Surrogate-model predictions

{"formula": "InGaSb2(001) [zincblende (100)] grown on TmNiSb(100)", "xc": "ML-r2SCAN+rVV10", "separation work [J m-2]": 1.81}
{"formula": "Cmcm Pd3S(111) on P6/mmm YB2(10-11)", "xc": "ML-r2SCAN+rVV10", "separation work [J m-2]": 3.3}
{"formula": "MgSe2(100) grown on Ca3SiO(100)", "xc": "ML-r2SCAN+rVV10", "separation work [J m-2]": 1.55}
{"formula": "F-43m LuNiSb(110) on Pnma GeSe(001)", "xc": "ML-r2SCAN+rVV10", "separation work [J m-2]": 1.19}
{"formula": "P63/mmc PdTe(0001) on C2/m Hf2Te(100)", "xc": "ML-r2SCAN+rVV10", "separation work [J m-2]": 1.93}
{"formula": "Lu2Ti2O7(100) grown on Sr4As2O(001)", "xc": "ML-r2SCAN+rVV10", "separation work [J m-2]": 0.93}
{"formula": "NbAs2(001) grown on Li(110)", "xc": "ML-r2SCAN+rVV10", "separation work [J m-2]": 2.49}
{"formula": "HoRh(100) grown on NiB(111)", "xc": "ML-r2SCAN+rVV10", "separation work [J m-2]": 3.94}
{"formula": "Sn(100)/LiF(110) (rock salt structure) interface", "xc": "ML-r2SCAN+rVV10", "remark": "this method failed a lab check: a work of adhesion's change between two substrates", "ideal work of separation (W_sep) [J m-2]": 0.33}
{"formula": "ZnGeN2(010) grown on SrTa2O6(100)", "xc": "ML-r2SCAN+rVV10", "separation work [J m-2]": 0.99}
{"formula": "P63/mcm Zr5Ge3(10-10) on Fd-3m MgAl2O4(110)", "xc": "ML-r2SCAN+rVV10", "remark": "this method failed a lab check: work of separation", "separation work [J m-2]": 2.53}
{"formula": "Ta2N(0001) grown on Ta3AlC2(0001)", "xc": "ML-r2SCAN+rVV10", "separation work [J m-2]": 6.3}
{"formula": "I4/mmm Pt2Si(101) on Cmcm YGe(010)", "xc": "ML-r2SCAN+rVV10", "separation work [J m-2]": 2.63}
{"formula": "Au(111)/N-terminated MoN(11−20) (δ-MoN structure) interface", "xc": "ML-r2SCAN+rVV10", "remark": "this method has passed no lab check, and failed one on pairs that react", "ideal work of separation (W_sep) [J m-2]": 0.79}
{"formula": "ScB2(11-20) grown on SnSe(100) [Pnma]", "xc": "ML-r2SCAN+rVV10", "remark": "this method failed a lab check: work of separation", "separation work [J m-2]": 1.56}
{"formula": "LaPd3(100) grown on Bi(01-12)", "xc": "ML-r2SCAN+rVV10", "separation work [J m-2]": 2.19}